Q: What does ML-r²SCAN give for Au2CoTi (Pmmn)?
A: The plasma energy ħω_p is 2.97 eV.

Q: What does ML-r²SCAN+rVV10 give for Fd-3m MgSc2S4 (110) covered by I4/mmm RbAgO (110) (remark: this method failed a lab check)?
A: The separation work is 0.72 J/m2.

Q: What does ML-r²SCAN give for Mg5RhAu6 (Immm)?
A: The α_V/3 at room temperature is 16.5 10⁻⁶/K.

Q: What does ML-r²SCAN with hybrid band edges give for amorphous Er0.7Al0.3O0.91S0.39 on Si3Ge (remark: a learned potential made the glass; this method failed a lab check; 4f levels left out)?
A: The barrier height for electrons going from Si3Ge to Er0.7Al0.3O0.91S0.39 is 1.80 eV.

Task: estimate the ML-r²SCAN result for Ni2Rh5 (R-3m).
Answer: formation enthalpy 0.04 eV per atom

Q: What does ML-r²SCAN+rVV10 give for CePbTl2S4 (P2/m)?
A: The predicted E_gap is 0.25 eV.

Q: What does ML-r²SCAN give for the (110) surface of LiAg7Cr8Ti8S32 (Fmm2)?
A: The E_vac − E_VBM is 5.66 eV.

Q: What does ML-r²SCAN+rVV10 give for C2/c Y2SiO5(11-1) on R-3c PrAlO3(0001) (remark: this method failed a lab check)?
A: The separation work is 1.84 J/m2.

Q: What does ML-r²SCAN give for NbAlO4 (P2/c)?
A: The effective mass of holes is 2.39 m_e.

Q: What does ML-r²SCAN give for Mo4InO6 (P4/mbm)?
A: The shear modulus of elasticity is 76 GPa.

Task: estimate the ML-r²SCAN and r²SCAN+rVV10 result for GaGeS (R-3m).
Answer: low-frequency dielectric constant 10.3

Q: What does ML-r²SCAN give for Au3Pd2Ag3Ba4 (P4/mmm)?
A: The shear modulus of elasticity is 18.1 GPa.